ML estimates for possibly hypothetical materials:

amorphous Al57La43 oxynitride with 33% N / an ML model of a learned potential / density 4.72 g/cc
amorphous Ge11Te89 / an ML model of a learned potential / density 5.60 g/cc
a-Sb9Se35Si9Te47 / an ML model of a learned potential / density 4.91 g/cc
a-Ga10Ge9S74Si7 / an ML model of a learned potential / density 2.27 g/cc